ML-DFT (r2SCAN) gives amorphous Al34Si28Y24Ti14 oxide (remark: a learned potential made the glass) an E$_{form}$ of -3.25 eV per atom.